Values estimated by a neural network for materials that may not exist:

According to ML-HSE06, molybdenum copper antimonide (MoCu3Sb12) (R-3) has a predicted E_gap of 0.00 eV. According to ML-r²SCAN, Mo and Ga on each other's sites in gallium molybdenum oxide (Ga3MoO6) (Ia-3) (charge: 0) has a formation energy of a close antisite pair of 0.64 eV. According to ML-r²SCAN, a (0 1 -1)-oriented surface of aluminum molybdenum nitride (AlMo3N5) (P-1) has a valence band maximum below the vacuum level of 4.10 eV. According to ML-r2SCAN+rVV10 with HSE06 band edges, GeS monolayer contacted by Re(10-10) (remark: this method failed a lab check) has an n-type Schottky barrier height of 0.81 eV. According to ML-r2SCAN+rVV10, a (1 1 -1)-oriented surface of La3CsCCl6 (C2/m) (from the bulk band edges) has a valence band maximum below the vacuum level of 3.88 eV. According to ML-r2SCAN+rVV10, P63/m LaBr3(10-10) on top of I-42m Cu2CdSnS4(001) (remark: this method failed a lab check) has a work of separation (WoS) of 0.21 J m⁻². At the ML-r2SCAN+rVV10 level, a (1 0 0)-oriented surface of rubidium cobalt selenide (Rb2CoSe2) (Ibam) shows a surface energy σ of 0.31 J m⁻². At the ML-r2SCAN+rVV10 level, Mg(0001) on a SrF2(110) substrate (remark: this method failed a lab check) shows an interfacial cleavage energy of 0.44 J m⁻².